ML-r2SCAN meta-GGA gives CuPt4Sn2 (space group P42/mnm, No. 136) a dielectric loss factor ε″ at 633 nm wavelength of 18.3.

ML-r2SCAN meta-GGA predicts that Ba15Ga15Ag6Au4 (space group Amm2, No. 38) has a dielectric loss factor ε″ at 633 nm wavelength of 15.9.

ML-r2SCAN meta-GGA gives In2Sc5 (space group C2/m, No. 12) a dielectric loss factor ε″ at 633 nm wavelength of 18.2.

ML-r2SCAN meta-GGA gives LaCaPtGa (space group F-43m, No. 216) a dielectric loss factor ε″ at 633 nm wavelength of 11.2.

ML-r2SCAN meta-GGA gives LiRuSb (space group P4/nmm) a dielectric loss factor ε″ at 633 nm wavelength of 16.3.

ML-r2SCAN meta-GGA predicts that YCe4N6 (space group Cmcm, No. 63) has a dielectric loss factor ε″ at 633 nm wavelength of 4.4.

ML-r2SCAN meta-GGA gives La3YIn2 (space group Pmc21, No. 26) a dielectric loss factor ε″ at 633 nm wavelength of 20.7.

ML-r2SCAN meta-GGA predicts that Sc6MnIn2 (space group P-62m, No. 189) has a dielectric loss factor ε″ at 633 nm wavelength of 12.4.

ML-r2SCAN meta-GGA gives Ba4Bi3CuO12 (space group Im-3m, No. 229) a dielectric loss factor ε″ at 633 nm wavelength of 3.7.

ML-r2SCAN+rVV10 gives CsCeCoS3 (space group Cmcm, No. 63) a dielectric loss factor ε″ at 633 nm wavelength of 3.8.

ML-r2SCAN meta-GGA predicts that Ca5Al4Ge (space group P4/mmm, No. 123) has a dielectric loss factor ε″ at 633 nm wavelength of 15.6.

ML-r2SCAN meta-GGA gives YZr2Ga (space group P4/mmm, No. 123) a dielectric loss factor ε″ at 633 nm wavelength of 22.9.

ML-r2SCAN meta-GGA predicts that WPd2Cu (space group P4/mmm, No. 123) has a dielectric loss factor ε″ at 633 nm wavelength of 24.2.

ML-r2SCAN meta-GGA predicts that Fe3RhB2 (space group Fmm2) has a dielectric loss factor ε″ at 633 nm wavelength of 23.2.

ML-r2SCAN meta-GGA predicts that Ca3Ru2Ge7 (space group Cmmm, No. 65) has a dielectric loss factor ε″ at 633 nm wavelength of 14.6.

ML-r2SCAN meta-GGA predicts that CoZnSn (space group Pnma) has a dielectric loss factor ε″ at 633 nm wavelength of 17.8.

ML-r2SCAN meta-GGA gives Ta3NbRu (space group C2/m) a dielectric loss factor ε″ at 633 nm wavelength of 30.9.

ML-r2SCAN meta-GGA gives La3V3Cr7Au15 (space group F-43m, No. 216) a dielectric loss factor ε″ at 633 nm wavelength of 19.2.

ML-r2SCAN meta-GGA gives LaHfAu2Ga2 (space group P-6m2) a dielectric loss factor ε″ at 633 nm wavelength of 18.0.

ML-r2SCAN meta-GGA predicts that SrRu4Si12 (space group Im-3) has a dielectric loss factor ε″ at 633 nm wavelength of 10.9.

ML-r2SCAN meta-GGA predicts that SrMg2CoIn (space group I4mm, No. 107) has a dielectric loss factor ε″ at 633 nm wavelength of 17.7.

ML-r2SCAN meta-GGA gives Ta2ZnMg2Al3 (space group P-4m2, No. 115) a dielectric loss factor ε″ at 633 nm wavelength of 19.0.

ML-r2SCAN meta-GGA predicts that BaTiSn3 (space group I4mm, No. 107) has a dielectric loss factor ε″ at 633 nm wavelength of 21.2.

ML-r2SCAN meta-GGA predicts that Y2Ru3CuSi4 (space group P-4m2) has a dielectric loss factor ε″ at 633 nm wavelength of 14.0.

ML-r2SCAN meta-GGA gives Li4Co2Al5 (space group Cmcm, No. 63) a dielectric loss factor ε″ at 633 nm wavelength of 15.3.

ML-r2SCAN meta-GGA predicts that Sc5HfPd4 (space group Cmcm) has a dielectric loss factor ε″ at 633 nm wavelength of 10.4.

ML-r2SCAN meta-GGA gives ZnY3Ru2 (space group P4/mmm, No. 123) a dielectric loss factor ε″ at 633 nm wavelength of 14.5.

ML-r2SCAN meta-GGA gives Y3W2IrIn3 (space group P-62m, No. 189) a dielectric loss factor ε″ at 633 nm wavelength of 18.7.

ML-r2SCAN meta-GGA gives Pt2CuGe (space group Cmcm, No. 63) a dielectric loss factor ε″ at 633 nm wavelength of 18.3.

ML-r2SCAN meta-GGA gives Fe6GaIn (space group P4/mmm, No. 123) a dielectric loss factor ε″ at 633 nm wavelength of 19.3.

ML-r2SCAN meta-GGA predicts that PdSbAs (space group P213) has a dielectric loss factor ε″ at 633 nm wavelength of 33.8.

ML-r2SCAN meta-GGA predicts that Zr12Sn2SbP (space group I-42m, No. 121) has a dielectric loss factor ε″ at 633 nm wavelength of 20.2.